Surrogate-model predictions

MnTe(10-10) covered by Sc5Si3(0001) by ML-estimated r2SCAN+rVV10 (remark: this method failed a lab check: work of separation) → interfacial work of separation 1.7 J/m²
CrB(010) covered by Na(111) by ML-estimated r2SCAN+rVV10 → interfacial work of separation 1.42 J/m²
Ag2GeO3(001) covered by V3Si(110) by ML-estimated r2SCAN+rVV10 (remark: this method failed a lab check: work of separation) → interfacial work of separation 4 J/m²
Fm-3m TiC(100) on Fm-3m Rb2PtCl6(110) by ML-estimated r2SCAN+rVV10 (remark: this method failed a lab check: work of separation) → interfacial work of separation 0.36 J/m²
P-6m2 WC(10-10) on F-43m CdSe(100) by ML-estimated r2SCAN+rVV10 (remark: this method failed a lab check: work of separation) → interfacial work of separation 1.2 J/m²
Im-3m Fe(110) on Fm-3m KH(100) by ML-estimated r2SCAN+rVV10 (remark: this method failed a lab check: work of separation) → interfacial work of separation 0.38 J/m²
Ba2ZnSb2(010) covered by ScTaO4(010) by ML-estimated r2SCAN+rVV10 → interfacial work of separation 1.03 J/m²
K(110) on YOF(0001) (rhombohedral oxyfluoride structure) by ML-estimated r2SCAN+rVV10 (remark: this method failed a lab check: a work of adhesion's change between two substrates) → interfacial work of separation 0.42 J/m²
NbP(103) covered by Zr(10-11) by ML-estimated r2SCAN+rVV10 → interfacial work of separation 3.96 J/m²
AgScSe2(0001) covered by Bi2O2Te(101) by ML-estimated r2SCAN+rVV10 → interfacial work of separation 1.11 J/m²
CaBr2(110) covered by TaB(010) by ML-estimated r2SCAN+rVV10 (remark: this method failed a lab check: work of separation) → interfacial work of separation 0.81 J/m²
P6/mmm LaCu2(0001) on C2/c Cu6Sn5(001) by ML-estimated r2SCAN+rVV10 → interfacial work of separation 2.51 J/m²
I4/mmm VNi3(101) on I4/mmm Bi2O2Se(112) by ML-estimated r2SCAN+rVV10 (remark: this method failed a lab check: work of separation) → interfacial work of separation 3.13 J/m²
Na2PtO2(011) covered by Zr3AlN(021) by ML-estimated r2SCAN+rVV10 (remark: this method failed a lab check: work of separation) → interfacial work of separation 0.98 J/m²
Ca(111) bonded to orthorhombic perovskite-type YAlO3(010) by ML-estimated r2SCAN+rVV10 (remark: this method failed a lab check: a work of adhesion's change between two substrates) → interfacial work of separation 2.72 J/m²
CoSi(100) covered by MgCu2(100) by ML-estimated r2SCAN+rVV10 → interfacial work of separation 2.72 J/m²
Fm-3m Co2MnSi(110) on R-3m Bi(0001) by ML-estimated r2SCAN+rVV10 → interfacial work of separation 1.3 J/m²
Sb2Te3(0001) covered by PtCoO2(01-12) by ML-estimated r2SCAN+rVV10 (remark: this method failed a lab check: work of separation) → interfacial work of separation 0.67 J/m²
Cmce CoGe2(111) on Fm-3m MgSe(100) by ML-estimated r2SCAN+rVV10 (remark: this method failed a lab check: work of separation) → interfacial work of separation 0.5 J/m²
YH2(110) covered by NbB(001) by ML-estimated r2SCAN+rVV10 → interfacial work of separation 2.25 J/m²
Au(001) on GaN(10−10) (wurtzite structure) by ML-estimated r2SCAN+rVV10 (remark: this method failed its lab check) → interfacial work of separation 1.61 J/m²
Pd4Se(001) covered by ScS(100) by ML-estimated r2SCAN+rVV10 → interfacial work of separation 2.87 J/m²
Fm-3m Cu(111) on Fd-3m LuRh2(111) by ML-estimated r2SCAN+rVV10 → interfacial work of separation 3.6 J/m²
Ca2ZnN2(001) covered by CrB4(100) by ML-estimated r2SCAN+rVV10 (remark: this method failed a lab check: work of separation) → interfacial work of separation 2.51 J/m²
CdTe(111)B covered by rhombohedral Al2O3(0001) by ML-estimated r2SCAN+rVV10 → interfacial work of separation 0.94 J/m²
PbCl2(101) covered by Zn(0001) by ML-estimated r2SCAN+rVV10 (remark: this method failed a lab check: work of separation) → interfacial work of separation 0.39 J/m²
rhombohedral LaAlO3(0001) covered by ZrGe2(010) by ML-estimated r2SCAN+rVV10 (remark: this method failed a lab check: work of separation) → interfacial work of separation 1.07 J/m²
RuAl(110) bonded to tugarinovite-type WO2(100) by ML-estimated r2SCAN+rVV10 (remark: this method has passed no lab check, and failed one on pairs that react) → interfacial work of separation 2.3 J/m²
Pm-3m PdCu3(110) on P6/mmm LaCu2(0001) by ML-estimated r2SCAN+rVV10 → interfacial work of separation 3.5 J/m²
C2/c BiVO4(010) on Pm-3m K3OI(100) by ML-estimated r2SCAN+rVV10 → interfacial work of separation 1.62 J/m²
Pb(111) bonded to CrB-type NbB(111) by ML-estimated r2SCAN+rVV10 (remark: this method has passed no lab check, and failed one on pairs that react) → interfacial work of separation 1.9 J/m²
MnGa(001) covered by ZrGe(001) by ML-estimated r2SCAN+rVV10 → interfacial work of separation 2.88 J/m²